Estimates, from a fitted model

Each compound, then its ML-estimated shear modulus G [GPa]
Pnma Ba0.92Pb0.08Cl2 13.3
Mg3As0.796Sb0.199S0.995Te0.01 33.9
La10SiO17 48.7
Ge0.95Te0.8S0.2 18.8
Sr3Ti1.89Li0.11O7 79
MnO(ClO3)2 12.5
intermetallic Nb0.68Mo0.32 58
GeOs2C 82